Predictions of a model fitted to DFT for real and hypothetical materials (not simulated directly).

| Crystal | Space group | Theory | Effective mass of holes in the c direction [m_e] |
|---|---|---|---|
| AuAlSe2 | R-3m, no. 166 | ML-r²SCAN | 0.5 |
| Ba6ZrPtO10 | R-3c, no. 167 | ML-r²SCAN | 2.1 |
| C9H10HoY3O9 | P-1, no. 2 | ML-r2SCAN+rVV10 | 3 |
| BaY2NiO5 | Immm | ML-r2SCAN+U | 3 |
| Rb6Ta4S25 | C2/c, no. 15 | ML-r2SCAN+rVV10 | 6 |
| C9H8N3O5SV | P2_1/m, no. 11 | ML-r²SCAN | 2.9 |
| PdWS4 | Cmcm, no. 63 | ML-r²SCAN | 1.3 |
| Ca2InNbO6 | R-3, no. 148 | ML-r²SCAN | 2.1 |
| Mg2HgSiTe2S2 | Fmm2, no. 42 | ML-r²SCAN | 2.5 |
| VCdBi2PtF17 | P-1, no. 2 | ML-r²SCAN | 6 |
| Ag4Hf3S8 | R-3m, no. 166 | ML-r²SCAN | 1.2 |
| PbHfCuSe3 | Cmcm, no. 63 | ML-r²SCAN | 1.1 |
| AcScF6 | R-3, no. 148 | ML-r2SCAN+U | 5 |
| GeY2MnO6 | R3, no. 146 | ML-r2SCAN+U | 5 |
| KRb3Ba4Sb4Se16 | P-1 | ML-r2SCAN+rVV10 | 2.5 |
| TlLi2SbBr6 | R3, no. 146 | ML-r2SCAN+rVV10 | 1.7 |
| CsPuTe4 | P4/nbm, no. 125 | ML-r2SCAN+rVV10 | 10 |
| Sr7HfN6 | Pbcn, no. 60 | ML-r²SCAN | 6 |
| K2GaAlS4 | Fddd, no. 70 | ML-r2SCAN+rVV10 | 6 |
| Si6H10N4 | P2_1/c, no. 14 | ML-r2SCAN+rVV10 | 2.4 |
| Cs2LiRh3F12 | R-3m | ML-r²SCAN | 25 |
| Ga2S3 | C2/m | ML-r²SCAN | 3 |
| Lu4SnGeAt4 | P-1, no. 2 | ML-r2SCAN+rVV10 | 1.7 |
| ZnAlPS | P3m1 | ML-r²SCAN | 2.5 |
| TaBi8Sb7Pb16O48 | P2, no. 3 | ML-r²SCAN | 3 |
| K4MgMn3Bi4Cl24 | P-31c | ML-r2SCAN+rVV10 | 18 |
| P12H16MgO8 | Pca21 | ML-r2SCAN+rVV10 | 4 |
| BaMo2O7 (barium dimolybdate) | P-1, no. 2 | ML-r²SCAN | 8 |
| Na2Li2TiS4 | P4_2/mcm, no. 132 | ML-r²SCAN | 1.5 |
| KAgIrF6 | P312, no. 149 | ML-r²SCAN | 20 |
| LaF3 (lanthanum(III) fluoride) | P-3c1, no. 165 | ML-r²SCAN | 3 |
| LiKCuF6 | P2_1, no. 4 | ML-r²SCAN | 21 |